formula; space group; system; method; remark; result
TiFe3Bi2As2Rh7; P-4m2; -; ML-DFT-r2SCAN; -; unscreened plasma energy of free electrons 2.89 eV
Rb2BaTa3HgBi7; Pm; -; ML-r2SCAN+rVV10; -; cohesive energy with spin-orbit coupling 3.19 eV/atom
Li2MgAs2; P4/mbm; -; ML-r2SCAN+rVV10; -; interband ε2 (1.5 eV) 4.87
Sr3Ni3Au4; R3m; -; ML-DFT-r2SCAN; -; resistivity times mean free path along worst axis 35.0 ×10⁻¹⁶ Ω m²
Ba6Sb2PN; P21/c; -; ML-r2SCAN+rVV10; -; density 4.92 g/cm³
WTiO4; Cmmm; -; ML-r2SCAN shifted to the HSE06 gap; -; Abbe number 11.8
Pb3BiTe2; P-3m1; -; ML-r2SCAN+rVV10; -; unscreened plasma energy of free electrons 3.70 eV
Ga9Co4Ir3; I4/mmm; -; ML-DFT-r2SCAN; -; mean sound speed 2.90 km/s
Au2HfAl; P63/mmc; -; ML-DFT-r2SCAN; -; reflectance (450 nm) 49.9 %
Pd8In2Sb; Immm; -; ML-DFT-r2SCAN; -; highest plasma frequency 5.50 eV
AuZn(100)/Ca3Ti2O7(100) interface; -; -; ML-r2SCAN+rVV10 with HSE06 band edges; this method failed a lab check; hole barrier 3.58 eV
CuAu(101) on Sc-ended ScB2(0001) (aluminium diboride structure); -; -; ML-r2SCAN+rVV10; this method failed a lab check; contact angle 0 degrees
RuZn8; I4/mmm; -; ML-DFT-r2SCAN; -; absorption of a small sphere in water (400 to 700 nm) 11.4 μm²/μm³
TiAl(101) on Ni2B(112) (CuAl2 structure); -; -; ML-r2SCAN+rVV10; this method failed a lab check; work of adhesion (at most twice the metal's surface energy) 4.17 J/m²
tetragonal Ba2CoSi2O7; -; at 300 K; ML-r2SCAN+U; -; median lifetime (heat carriers) 15.8 ps
Ba2MgAg3; P4/mmm; -; ML-DFT-r2SCAN; -; cohesive energy 2.53 eV/atom